formula	case	functional	energy to exchange two nearby atoms [eV]
stannite Cu2HgSnTe4	Cu_Hg + Hg_Cu antisite pair, charge: 0	ML-r2SCAN+rVV10	0.16